Surrogate-model predictions

[surrogate HSE06 hybrid DFT] ordered ferroelectric HZO (Pc), Ar_i diffusion, neutral: migration barrier = 1.49 eV
[ML-estimated r2SCAN meta-GGA] zinc-blende ZnSe (F-43m), Be_i diffusion, +2 charge state: migration barrier = 0.72 eV
[surrogate r2SCAN meta-GGA] diamond-cubic germanium (Fd-3m), W_i diffusion, +2 charge state: migration barrier = 1.09 eV
[surrogate HSE06 hybrid DFT] θ-Al2O3 (C2/m), F on O's site next to Re on Al's site (remark: shallow levels aren't counted): (+/0) level's depth below the conduction band minimum = 1.95 eV